To the reader: each result here is what a machine-learned model estimates the named functional would give, not a calculation or measurement. Some random noise has been added.

When Ge occupying one Si site with a single Cl interstitial as its nearest neighbour in silicon is treated with ML-HSE06, the pair binding energy (neutral charge states, negative if unbound) is 0.2 eV.
For the attachment energy (one extra neutral interstitial joining a neutral cluster, positive if bound) of a single N interstitial attached to a vacancy with two Te on neighbouring lattice sites in Ge (Fd-3m), ML-HSE06 yields 2.1 eV.
For a system consisting of Ge containing P occupying one Ge site and interstitial Ti as nearest neighbours, the ML-HSE06 binding energy (separated minus paired, all defects neutral) is 0.65 eV.
We report the ML-HSE06 total complex binding energy (summed formation energies of the neutral constituents minus that of the neutral cluster) for a complex of one vacancy and one N and three Se on adjoining lattice sites in Ge as about 7.9 eV.
Our ML-HSE06 estimate of the interstitial-to-cluster binding energy for a single N interstitial added to the vacancy-dopant cluster AsV in Ge (Fd-3m) (remark: all defects neutral) is about 3.6 eV.
System: SiGe (F-43m) containing O at an interstitial site and Ta at a site normally held by Ge as nearest neighbours; functional: ML-HSE06; neutral-state binding energy: 2.2 eV.
In this work, the cluster binding energy (isolated neutral vacancy and dopants minus the neutral cluster) for a complex of one vacancy and two Zn and two N on adjoining lattice sites in silicon at the ML-HSE06 level is 8.12 eV.
This section concerns Ge (Fd-3m) containing an interstitial F atom attached to a monovacancy with two Se substituted in its first shell, whose sequential binding energy (energy with which the preformed neutral cluster holds one further neutral interstitial) in ML-HSE06 is 1.9 eV.
When one W atom in place of a host Ge atom and an extra Ag atom between lattice sites on neighbouring sites in germanium is treated with ML-HSE06, the defect-pair binding energy (all species neutral, positive for attraction) is 1.3 eV.
Next is Na on the Ge sublattice and the Pd_Si substitutional defect on neighbouring sites in SiGe (remark: all defects neutral), where ML-HSE06 puts the binding energy at about 2.0 eV.
Here the interstitial binding energy (relative to the existing neutral cluster and a distant neutral interstitial, positive if bound) for interstitial vanadium bound to a cluster of four Sb substituted next to a vacancy in germanium is given by ML-HSE06 as 1.6 eV.
The ML-HSE06 value of the pair binding energy (energy of the isolated neutral defects minus that of the neutral pair) for germanium containing the Zn_Ge substitutional defect and a substitutional Nb atom as nearest neighbours is about 0.9 eV.
